Approximate values from a learned model for real and hypothetical materials (not first-principles results)

GaAs/Si1−xGex (x = 0.34375) heterostructure grown on Si0.71875Ge0.28125(001); ML-HSE06+SOC (remark: this method failed a lab check); CBO (second layer − the first layer): -0.26 eV
InxAl1−xSb (x = 0.1875)/InSb heterostructure grown on In0.75Ga0.25Sb(110); ML-HSE06+SOC (remark: this method failed a lab check); CBO (second layer − the first layer): -0.64 eV
GaAs/Al0.5625Ga0.4375As0.375Sb0.625 on In0.25Al0.75P(001); ML-HSE06+SOC (remark: this method failed a lab check); CBO (second layer − the first layer): -0.03 eV
AlAs1−xPx (x = 0.6875)/Al0.25Ga0.75As0.375P0.625 heterostructure grown on GaAs(001); ML-HSE06+SOC (remark: this method failed a lab check); CBO (second layer − the first layer): 0.37 eV
In0.0625Al0.9375As0.3125Sb0.6875/In0.25Al0.75As0.75P0.25 heterostructure grown on In0.5625Al0.4375As(001); ML-HSE06+SOC (remark: this method failed a lab check); CBO (second layer − the first layer): -0.25 eV
InxGa1−xAs (x = 0.375)/ZnxMg1−xSe (x = 0.875) heterostructure grown on InP(001); ML-HSE06+SOC (remark: this method failed a lab check); CBO (second layer − the first layer): 0.61 eV
GaSb/In0.3125Al0.6875Sb on In0.3125Ga0.6875Sb(110); ML-HSE06+SOC (remark: this method failed a lab check); CBO (second layer − the first layer): 0.73 eV
Si1−xGex (x = 0.28125)/In0.5Ga0.5As0.875P0.125 heterostructure grown on AlAs(001); ML-HSE06+SOC (remark: this method failed a lab check); CBO (second layer − the first layer): 0.11 eV
In0.375Al0.5625Ga0.0625N/Mg0.125Zn0.875O on ZnO(0001); ML-HSE06+SOC (remark: this method failed a lab check); CBO (second layer − the first layer): 0.20 eV
Si1−xGex (x = 0.90625)/GaAs1−xSbx (x = 0.25) heterostructure grown on InP(001); ML-HSE06+SOC (remark: this method failed a lab check); CBO (second layer − the first layer): 0.09 eV
AlP/AlxGa1−xN (x = 0.25) heterostructure grown on AlN(10−10); ML-HSE06+SOC (remark: this method failed a lab check); CBO (second layer − the first layer): 0.42 eV
In0.25Al0.75As0.375P0.625/GaAs1−xPx (x = 0.125) heterostructure grown on AlAs(001); ML-HSE06+SOC (remark: this method failed a lab check); CBO (second layer − the first layer): -0.01 eV
GaAs1−xSbx (x = 0.875)/InxAl1−xP (x = 0.875) heterostructure grown on GaAs(001); ML-HSE06+SOC (remark: this method failed a lab check); CBO (second layer − the first layer): -0.13 eV
GaAs1−xSbx (x = 0.75)/In0.8125Al0.1875As0.75Sb0.25 heterostructure grown on GaSb(001); ML-HSE06+SOC (remark: this method failed a lab check); CBO (second layer − the first layer): -0.29 eV
InAs0.125P0.4375Sb0.4375/InAs heterostructure grown on GaSb(001); ML-HSE06+SOC (remark: this method failed a lab check); CBO (second layer − the first layer): -0.42 eV
Al0.5625Ga0.4375As/Zn0.6875Cd0.1875Mg0.125S0.75Te0.25 on GaAs0.625P0.375(110); ML-HSE06+SOC (remark: this method failed a lab check); CBO (second layer − the first layer): -0.28 eV